crystal	symmetry	case	functional	remark	result
cubic gallium arsenide	F-43m	zinc-on-gallium substitution	an ML model of the study of a defect (r2SCAN, against HSE06's band edges)	further charges may be stable	defect formation energy at mid-gap under the most favorable growth conditions -0.19 eV
orthorhombic K2PtS2 (011)/rhombohedral Ag3AsSe3 (11-20) heterostructure	-	-	ML-r2SCAN+rVV10 with HSE06 band edges	-	Ev(K2PtS2) - Ev(Ag3AsSe3) -0.39 eV